Task: estimate the ML-r2SCAN meta-GGA result for Cu4Sb3Sr (space group P4/nmm, no. 129).
Answer: bulk resistivity at room temperature 26.5 micro-ohm cm

Task: estimate the ML-r²SCAN+rVV10 result for CaTa2Te(10-10) (space group P63/mmc, no. 194).
Answer: E_vac − E_F 3.38 eV

Task: estimate the ML-r2SCAN meta-GGA result for a single gallium impurity atom in Sn (tin) (space group P63/mmc, no. 194).
Answer: impurity solution energy relative to its pure element 0.31 eV

Task: estimate the ML-r2SCAN meta-GGA result for Zr2FeCo2 (space group Immm).
Answer: plasma frequency ω_p 3.04 eV

Task: estimate the ML-r2SCAN meta-GGA result for CsSn2S3 (space group P-3m1).
Answer: estimated VBM–CBM gap 0.00 eV

Task: estimate the ML-HSE06+SOC result for the interface of In0.9375Al0.0625As0.375P0.625 with GaSb0.1875As0.8125, pseudomorphic on In0.25Al0.75As(001) (remark: this method failed a lab check).
Answer: band offset VBM(first layer) − VBM(second layer) -0.37 eV

Q: What does ML-r2SCAN meta-GGA give for AuCa3Cu4Hg6Mg (space group Cmmm, no. 65)?
A: The plasma frequency ω_p is 5.18 eV.

Task: estimate the ML-r2SCAN meta-GGA result for crystalline RuTa on amorphous Al2O3 (remark: a learned potential made the glass).
Answer: rigid work of separation 3.14 J m⁻²

Task: estimate the ML-r2SCAN meta-GGA result for the amorphous zirconia–MgNi interface (remark: a learned potential made the glass).
Answer: rigid work of separation 2.06 J m⁻²

Task: estimate the ML-HSE06 hybrid DFT result for AlCl3NS (space group P1, no. 1).
Answer: estimated VBM–CBM gap 3.28 eV

Task: estimate the ML-r²SCAN on a learned potential's paths result for silver vacancy diffusion in Ag2GeNa2S4 (space group Fddd, no. 70) (ion charge: 1, path: the easiest).
Answer: diffusion barrier 0.58 eV

Task: estimate the ML-r²SCAN+rVV10 result for Al2O3-MgO-ZnO glass (molar ratio 37:53.4:9.6) (remark: a learned potential made the glass).
Answer: ρ 3.17 g/cm3

Task: estimate the ML-r²SCAN+rVV10 result for a cadmium(0001) coating on Ta-terminated ditantalum boride (001) (remark: this method failed a lab check).
Answer: separation work 2.74 J m⁻²

Task: estimate the ML-r²SCAN+rVV10 result for Al2O3-Y2O3-P2O5 glass (molar ratio 54:35:11) (remark: a learned potential made the glass).
Answer: energy of formation ΔE_f -3.39 eV/atom

Task: estimate the ML-r²SCAN+rVV10 result for Os(0001) on NaCl(001) (rock salt structure) (remark: this method failed a lab check).
Answer: separation work 0.45 J m⁻²

Task: estimate the ML-r²SCAN+rVV10 result for Pm-3n Mo3Si(100) on I41/amd Mo2N(101), fit 3 (remark: this method failed a lab check).
Answer: ideal work of separation (W_sep) 5.34 J m⁻²